# Output of a DFT surrogate for real and hypothetical materials (not calculations)

With ML-r2SCAN, we obtain for hexagonal TiMn2Mo3C6(10-12) surface [P63/mmc, #194] a workfunction of 4.47 eV. With ML-r2SCAN, we obtain for tetragonal VPd5Zn4 [P4/mmm, #123] a modulus of rigidity of 62 GPa.